ML-r2SCAN gives Lu2HfGeO7 (R3) a direction-averaged phonon thermal conductivity of the isotopically pure crystal at room temperature from the Boltzmann transport equation with r2SCAN of 4.9 W/mK.